Surrogate-model predictions

formula  symmetry  system  theory  migration barrier [eV]
3C-SiC  F-43m  interstitial nickel (Niᵢ) diffusion, singly positive  ML-predicted DFT-r2SCAN  1.66
TiO2  P42/mnm  Ru migration by the interstitial mechanism, rutile, charge +1  ML-DFT-r2SCAN  1.39